ML-r²SCAN predicts that AuIrMg5 (001) in P4/mmm, No. 123 has a surface energy of 0.86 J/m².